Estimated by a model fitted to DFT

Pm-3m ScAl3(110) on Pa-3 PdAs2(100) | ML-estimated r²SCAN+rVV10 | interfacial work of separation 2.28 J/m^2
rhombohedral NaYS2(10-14) on tetragonal SrTiN2(001) | ML-estimated r²SCAN+rVV10 | interfacial work of separation 1.31 J/m^2
tetragonal Y2BiO2(101) on rhombohedral NaErS2(0001) | ML-estimated r²SCAN+rVV10 (remark: this method failed a lab check: work of separation) | interfacial work of separation 1.24 J/m^2
cubic HoTl(100) on cubic SrTiO3(110) | ML-estimated r²SCAN+rVV10 (remark: this method failed a lab check: work of separation) | interfacial work of separation 2.19 J/m^2
cubic CsF(100) on cubic GaSb(110) | ML-estimated r²SCAN+rVV10 | interfacial work of separation 0.18 J/m^2
tetragonal Hf5Te4(110) on orthorhombic NbB(001) | ML-estimated r²SCAN+rVV10 | interfacial work of separation 2.08 J/m^2
Cmcm LaRh(010) on Pm-3m Ca3SnO(110) | ML-estimated r²SCAN+rVV10 (remark: this method failed a lab check: work of separation) | interfacial work of separation 0.9 J/m^2
tetragonal Ni3P(101) on tetragonal VNi3(112) | ML-estimated r²SCAN+rVV10 | interfacial work of separation 4.26 J/m^2